ML estimates

compound & symmetry & system & functional & remark & IP [eV] \\
\hline
LiMgNiMoO4(101) surface & P2_12_12_1, no. 19 & from the bulk band edges & ML-HSE06 hybrid DFT & - & 4.19 \\
Ru2P2O7 & C2/m & (11-1) surface, from the bulk band edges & ML-r2SCAN+U & - & 6.05 \\
Li2Ca3Zn9GeS15(10-1) surface & P1, no. 1 & from the bulk band edges & ML-r2SCAN+rVV10 & - & 5.80 \\
Tl2S3 & C2/c & (10-1) surface, from the bulk band edges & ML-r2SCAN+rVV10 & - & 4.80 \\
RbNa2PO4(010) surface & Pmn2_1, no. 31 & from the bulk band edges & ML-r2SCAN meta-GGA & - & 4.51 \\
CdGeAs2 & I-42d & (001) surface, from the bulk band edges & ML-r2SCAN meta-GGA & - & 5.03 \\
Li2FeSiSe4 & Pmm2 & (010) surface, from the bulk band edges & ML-r2SCAN meta-GGA & - & 5.01 \\
AgPSe4(001) surface & C2/c, no. 15 & from the bulk band edges & ML-r2SCAN+rVV10 & - & 5.43 \\
Se2O5(001) surface & P2_1, no. 4 & from the bulk band edges & ML-r2SCAN meta-GGA & - & 8.43 \\
C6H2NF5 & I4mm & (001) surface, from the bulk band edges & ML-r2SCAN meta-GGA & - & 6.62 \\
ReAsO2F8(001) surface & P2_1/c, no. 14 & from the bulk band edges & ML-r2SCAN+rVV10 & - & 10.14 \\
Mg3In3Ag3Ge5Te15 & C2 & (20-1) surface, from the bulk band edges & ML-r2SCAN+rVV10 & - & 5.19 \\
Ca2GaTaO6(10-1) surface & P2_1/m, no. 11 & from the bulk band edges & ML-r2SCAN meta-GGA & - & 5.72 \\
LaB3N4(0001) surface & P-62c, no. 190 & from the bulk band edges & ML-HSE06 hybrid DFT & - & 4.23 \\
Ni(VO)2(SiO4)2(010) surface & P2_1/c, no. 14 & from the bulk band edges & ML-r2SCAN+U & - & 8.01 \\
Na3LiTh2Te6(11-3) surface & C2/m, no. 12 & from the bulk band edges & ML-r2SCAN+rVV10 & - & 5.25 \\
CaTaAlS5(100) surface & P2_1, no. 4 & from the bulk band edges & ML-HSE06 hybrid DFT & - & 6.69 \\
PrTeCl(001) surface & P4/nmm, no. 129 & from the bulk band edges & ML-HSE06 hybrid DFT & 4f levels left out & 6.06 \\
InAsO4 & P3121 & (01-12) surface, from the bulk band edges & ML-HSE06 hybrid DFT & - & 9.37 \\
Y3InO6(14-50) surface & R-3, no. 148 & from the bulk band edges & ML-HSE06 hybrid DFT & - & 6.14 \\
Ba6CaZr(BO3)6(11-20) surface & R-3, no. 148 & from the bulk band edges & ML-HSE06 hybrid DFT & - & 4.70 \\
Li2MgH4 & I4/mcm & (110) surface, from the bulk band edges & ML-r2SCAN meta-GGA & - & 5.55 \\
Sr3Al2Se6 & C2/c & (100) surface, from the bulk band edges & ML-HSE06 hybrid DFT & - & 5.17 \\
HgZn7Te8(331) surface & F-43m, no. 216 & from the bulk band edges & ML-r2SCAN+rVV10 & - & 5.30 \\
MnInO3 & P63/mmc & (10-11) surface, from the bulk band edges & ML-r2SCAN+U & - & 4.71 \\
Ge8Te7S(11-20) surface & R3m, no. 160 & from the bulk band edges & ML-HSE06 hybrid DFT & - & 4.73 \\
Ag2HgSnSeN3(010) surface & Cm, no. 8 & from the bulk band edges & ML-HSE06 hybrid DFT & - & 5.49 \\
BiO(HCO3) & C2/m & (20-1) surface, from the bulk band edges & ML-r2SCAN meta-GGA & - & 6.81 \\
Mg2In2AsPS2 & P63/m & (12-30) surface, from the bulk band edges & ML-r2SCAN+rVV10 & - & 5.41 \\
LaZn2PN4(100) surface & I-42m, no. 121 & from the bulk band edges & ML-r2SCAN meta-GGA & - & 5.29 \\
SnAsS3(0001) surface & R-3, no. 148 & from the bulk band edges & ML-r2SCAN+rVV10 & - & 5.37 \\
HfZrSe4(100) surface & C2/m, no. 12 & from the bulk band edges & ML-r2SCAN+rVV10 & - & 5.87 \\